# Values estimated by a neural network for real and hypothetical materials

tetragonal TcAl in #123 by ML-r²SCAN => optical dielectric constant (imaginary part, 633 nm) 8
orthorhombic Ni2TiTe6 in #65 by ML-r2SCAN+rVV10 => optical dielectric constant (imaginary part, 633 nm) 17
tetragonal CdGePo2 in #122 by ML-r2SCAN+rVV10 => optical dielectric constant (imaginary part, 633 nm) 12
hexagonal Hf9Al3B3SbN17 in #194 by ML-r²SCAN => optical dielectric constant (imaginary part, 633 nm) 4
tetragonal FeNi2Pt2 in #139 by ML-r²SCAN => optical dielectric constant (imaginary part, 633 nm) 26
hexagonal Pd2InV3Sb3 in #189 by ML-r²SCAN => optical dielectric constant (imaginary part, 633 nm) 20
monoclinic MgCo4Ga11 in #10 by ML-r²SCAN => optical dielectric constant (imaginary part, 633 nm) 18
BaScZn2Si2 in P-3m1 by ML-r²SCAN => optical dielectric constant (imaginary part, 633 nm) 18